Estimates, from a fitted model

Columns: ML-estimated highest zone-center phonon frequency [cm⁻¹]; ML-estimated Debye temperature [K]; ML-estimated average atomic volume [Å^3]; ML-estimated thermal conductivity κ [W/(cm K)]; ML-estimated formation enthalpy [eV/at.]
AlCaGeH = 1200 390 18.1 0.043 -0.50
GaTa0.95Nb0.05O4 = 870 500 10.7 0.037 -2.7
BaFeS2 = 370 260 24 0.017 -1.5
Mg2P0.59As1.41O7 = 1100 570 11.5 0.037 -2.4
S6SbSr3Tl (R-3c) = 350 220 26 0.0062 -1.5
CeN9Sn6 (Cmcm) = 750 470 13.3 0.13 -0.24
B2Ba = 830 370 18.4 0.15 -0.17
AgBrO6W2 = 970 240 15.3 0.012 -1.7
SrCe(GeO3)3 = 900 410 14.2 0.025 -2.6
AsCeCoO = 450 320 16.8 0.040 -2.0
Hg0.92Zn0.08Se = 190 150 28 0.009 -0.26
Y0.67La1.33O3 = 570 390 16.9 0.039 -3.8
EuAs0.75P0.25O4 = 950 380 12.9 0.051 -2.7
I4Ir = 190 110 35 0.013 -0.15
Ga3LaO12Y4 = 720 470 13.8 0.037 -3.3
C12KSr = 1600 520 11.8 0.53 -0.05